Neural-network predictions for known or invented materials

With ML-r2SCAN+rVV10, we obtain for rock-salt LiI (100) covered by cubic BaSnO3 (100) (remark: this method failed a lab check) a W_sep of 0.93 J/m^2. With ML-r2SCAN+rVV10, we obtain for α-GaGeTe (0001) covered by hexagonal Zn (0001) (remark: this method failed a lab check) a W_sep of 0.37 J/m^2. With ML-r2SCAN+rVV10, we obtain for cubic Ge (111) covered by tetragonal Ba2ZnN2 (101), fit 2 (remark: this method failed a lab check) a W_sep of 1.11 J/m^2. With ML-r2SCAN+rVV10, we obtain for tetragonal Ti5Te4 (100) covered by tetragonal InBi (102) (remark: this method failed a lab check) a W_sep of 0.46 J/m^2.